Q: What does ML-r2SCAN give for the Ti3Rh5–ZnS (110) interface?
A: The interface energy is 0.93 J/m².

Task: estimate the ML-r2SCAN result for the (01-12) Zn2Co15La2 surface (#166).
Answer: work function 3.67 eV

Task: estimate the ML-r2SCAN+rVV10 result for the (11-26) surface of MgCd4O5 (R3m) (from the bulk band edges).
Answer: ionization energy 5.59 eV

Q: What does ML-r2SCAN with HSE06's shift give for amorphous Hf55Zr25Ti13Al7 oxide (remark: a learned potential made the glass; this method failed a lab check)?
A: The predicted Tauc gap is 4.41 eV.

Q: What does ML-r2SCAN give for the (20-21) Au6LiGe9 surface (#156)?
A: The surface energy is 0.64 J/m2.

Task: estimate the ML-DD-RSH-CAM result for N substituting for O (NO) in Mn3Ca2Ba2O12 (#5) (remark: further charges may be stable).
Answer: transition level above valence band (0/-1) 2.73 eV

Task: estimate the ML-r2SCAN result for Ca4Mg2Ge12Pt3Au9 (#166).
Answer: bulk modulus 92 GPa

Task: estimate the ML-HSE06 result for TaCrON2 (#33).
Answer: predicted band gap 2.02 eV

Task: estimate the ML-r2SCAN result for the (1-12) Au2Ba13 surface (#2).
Answer: surface energy 0.31 J/m2

Q: What does ML-r2SCAN+D4 give for the (010) ZrTe3 surface (#63)?
A: The work function is 4.95 eV.

Task: estimate the ML-r2SCAN result for In4Mo (#229).
Answer: plasma frequency 1.64 eV

Q: What does ML-r2SCAN give for Bi2GaScO6 (#160) (temperature: 300)?
A: The mean lattice thermal conductivity with one isotope of each element at 300 K by the Boltzmann equation in r2SCAN is 2.92 W/(m K).

Task: estimate the ML-HSE06 + spin-orbit coupling result for the GaP0.125As0.875/ZnSe interface, pseudomorphic on GaAs0.875P0.125(001) (remark: this method failed a lab check).
Answer: electron barrier from the first layer into the second 0.01 eV

Q: What does ML-r2SCAN give for Ti4SiAs3 (#187)?
A: The shear modulus is 75 GPa.

Q: What does ML-r2SCAN give for PdBiTiTaSrO9 (#2)?
A: The static dielectric constant is 46.4.

Task: estimate the ML-r2SCAN result for the CuGa2–CdSe (10-10) interface.
Answer: interface energy 0.51 J/m²